Estimated by a model fitted to DFT

- D8m V$_{5}$Si$_{3}$(101)/tetragonal KAgO(110): surrogate r2SCAN+rVV10 (remark: this method failed a lab check: work of separation) ideal work of separation 1.3 J/m2
- CuAu(101)–rock salt-type TiN(001) interface: surrogate r2SCAN+rVV10 (remark: this method has passed no lab check, and failed one on pairs that react) ideal work of separation 1.63 J/m2
- α-Ta(111)/cubic ZnSe(110): surrogate r2SCAN+rVV10 (remark: this method failed a lab check: work of separation) ideal work of separation 2.34 J/m2
- hexagonal Y$_{5}$Ge$_{3}$(10$\bar{1}$0)/half-Heusler TaRuSb(110): surrogate r2SCAN+rVV10 (remark: this method failed a lab check: work of separation) ideal work of separation 2.78 J/m2